Estimates, from a fitted model

Table. ML-estimated band gap [eV].
RbCuSeF = 1.45
Cd0.2Ni0.8O (cadmium nickel oxide) = 2.88
CuGePSe [R3m] = 1.12
CaMg3Hf4O12 = 6.11
K3Y4TlSn3S14 = 2.18
CuBe2InTe4 (copper beryllium indium telluride) = 1.66
LiYTe2 = 1.91
BrFeTe = 1.22
Ca0.16Gd1.84CoO4 = 3.27
TiS1.6O0.4 = 0.77
NaSb(SO4)2 = 4.60
Er2Mo2.95W0.05O12 (erbium molybdenum tungsten oxide) = 3.34
Ir0.04H1.96 (iridium hydride) = 10.21
EuInO3 (europium indium oxide) = 3.16
CsNb3Se2O12 = 3.48
Ga0.917In0.083As0.06Sb0.94 = 0.63